Q: What does ML-PBE0 give for the erbium aluminum telluride Er3Al5Te12 (Fd-3m)?
A: The static εr is 14.7.

Task: estimate the ML-r2SCAN+U result for La2Ti2AlFeNi6O16 (C2/c).
Answer: static εr 24.6

Task: estimate the ML-r2SCAN and r2SCAN+rVV10 result for Hf4Se3N3O6 (P-1).
Answer: static εr 14.5

Q: What does ML-r2SCAN+U and HSE06 give for Rb2CaPuO6 (Fm-3m)?
A: The static εr is 12.1.

Q: What does ML-r2SCAN and HSE06 give for BaLaSnO2(BO3) (P4bm)?
A: The static εr is 20.3.

Task: estimate the ML-r²SCAN result for Sr3GeSi2O9 (C2/c).
Answer: static εr 8.9

Task: estimate the ML-r2SCANh result for the terbium silver oxide TbAgO2 (P-42_1m).
Answer: static εr 13.2

Q: What does ML-r2SCAN+U and HSE06 give for ordered Al0.5Ga0.5F3 (R-3)?
A: The static εr is 5.25.

Q: What does ML-r²SCAN give for ThZr2F12 (C2/m)?
A: The static εr is 10.9.

Q: What does ML-r2SCAN and r2SCAN+rVV10 give for the manganese cadmium selenide MnCdSe2 (Imma)?
A: The static εr is 18.7.

Task: estimate the ML-r²SCAN result for Ca7Hf(BO3)6 (R3m).
Answer: static εr 10.5

Task: estimate the ML-r2SCAN+U, with HSE06's ε∞ result for MgNiInTaO6 (C2/m).
Answer: static εr 14.9